Surrogate-model predictions

| crystal | method | work of interfacial separation [J m⁻²] |
|---|---|---|
| P-6m2 WC(10-10) on I4/mmm Gd2BiO2(001) | ML-estimated r²SCAN+rVV10 | 3.29 |
| Immm CsS(010)/P$\bar{3}$m1 CaO$_{2}$H$_{2}$(0001) stack | ML-estimated r²SCAN+rVV10 | 0.23 |
| Pnma LaYO$_{3}$(100)/Pm$\bar{3}$m CsPbF$_{3}$(110) stack | ML-estimated r²SCAN+rVV10 | 0.87 |
| P6/mmm VB$_{2}$(10$\bar{1}$2)/I4/mcm CuAl$_{2}$(101) stack | ML-estimated r²SCAN+rVV10 | 3.2 |